At the ML-r2SCAN meta-GGA level, Y3ScO6 [Ia-3] shows an estimated band gap of 4.21 eV.
At the ML-r2SCAN meta-GGA level, Fe44Co35B13Mo8 metallic glass (remark: a learned potential made the glass) shows a density of 8.15 g/cm³.
At the ML-r²SCAN+U level, the Fe2V2O7 (001) surface [C2/c] (from the bulk band edges) shows an ionization energy of 5.67 eV.
At the ML-r2SCAN meta-GGA level, Ca4Sn2Bi [I-42d] shows a formation energy of -0.82 eV per atom.
At the ML-r²SCAN+rVV10 with HSE06 band edges level, Pm-3n Nb3Ge(110) on I4/mmm Bi2O2Te(103) (remark: this method failed a lab check) shows an electron barrier of -0.42 eV.
According to ML-r²SCAN+rVV10 with HSE06 band edges, ZrNCl monolayer/NiSi2(110) (remark: this method failed a lab check) has an electron barrier of 0.27 eV.
At the ML-r2SCAN meta-GGA level, Ba6Ti7Ta9O42 [Pmma] shows a formation energy of -3.32 eV per atom.
At the ML-r²SCAN, quasi-harmonic to first order level, Nb5Al3P [P6_3/mcm] shows a mean linear thermal expansion at 300 K by r2SCAN of 7.0 10⁻⁶/K.